Surrogate-model predictions

Formula & Theory & Remark & Ideal work of separation (W$_{sep}$) [J/m^2] \\
\hline
YbHg(111)/Pd$_{3}$Sn(111) stack & surrogate r2SCAN+rVV10 & - & 2.27 \\
Mo$_{3}$Ga(110)/NbSb$_{2}$(001) stack & surrogate r2SCAN+rVV10 & - & 3.94 \\
CuAl(11$\bar{2}$)/t-ZrO$_{2}$(100) stack & surrogate r2SCAN+rVV10 & this method failed a lab check: work of separation & 1.54 \\
Au(110)/Zr$_{3}$AlN(021) stack & surrogate r2SCAN+rVV10 & - & 3.68 \\
Sn(110)/MgAl$_{2}$C$_{2}$(10$\bar{1}$1) stack & surrogate r2SCAN+rVV10 & this method failed a lab check: work of separation & 0.84 \\
CuInSe$_{2}$(103)/BaSnO$_{3}$(110) stack & surrogate r2SCAN+rVV10 & - & 0.97 \\
AlF$_{3}$(11$\bar{2}$0)/ScAlO$_{3}$(100) stack & surrogate r2SCAN+rVV10 & - & 1.39 \\
Pt$_{2}$B(0001)/BaPbO$_{3}$(110) stack & surrogate r2SCAN+rVV10 & this method failed a lab check: work of separation & 1.85 \\